Estimates, from a fitted model

Columns: ML-estimated band gap [electron volts]; ML-estimated rigidity modulus [GPa]; ML-estimated highest phonon frequency [cm⁻¹]; ML-estimated modulus of compression [GPa]; ML-estimated average atomic volume [Å³]
Sb1.94Cu0.06S3: 1.6, 15.5, 336, 27.2, 24.4
Cu2ZnSn0.08Ge0.92S4: 2.1, 34.2, 386, 82, 18.86
CsPb0.8Sn0.2I3: 1.5, 7.2, 117, 13.1, 46.4
Cu3Sb0.7Bi0.3Se3: 1.0, 13.2, 232, 39.3, 21.0
KGe0.9Si0.1BiS4 (P2_1/c): 2.0, 12.6, 473, 21.5, 26.3
Ge3MgSe8Tl2: 1.8, 12.8, 349, 24.6, 27.4
YNaMo2O8: 3.9, 33.2, 906, 86, 13.12
Zr0.92Hf0.08O2: 5.3, 95, 749, 180, 11.44